Approximate values from a learned model for real and hypothetical materials (not simulated directly)

## TbBi2O4Br (P4/mmm), H substitutional on O, in the growth that favours it most
ML-r2SCAN with HSE06 band edges results
remark: further charges may be stable
formation energy in the 0 charge state with the Fermi level at the valence band maximum: 1.51 eV

## Sb5Rh (C2/m)
ML-DFT (r2SCAN) results
C11: 135 GPa

## cesium magnesium tribromide (P63/mmc)
ML-r2SCAN+rVV10 and r2SCAN results
Fröhlich coupling constant α for electrons: 2.92

## MgSnGeAs (P-1)
ML-DFT (r2SCAN) results
C66: 25.3 GPa

## CoAl (110)/ZrN (110) (rock salt structure)
ML-r2SCAN+rVV10 results
remark: this method failed a lab check
equilibrium contact angle: 81 deg

## Ag2CdS2 (Ibam)
ML-r2SCAN shifted to the HSE06 gap results
E_onset (direct absorption, α = 10/μm): 3.01 eV

## GaIr5 (Cmmm)
ML-DFT (r2SCAN) results
ν: 0.288

## Hf9Mg6Ga2N8 (P-1)
ML-DFT (r2SCAN) results
C33: 249 GPa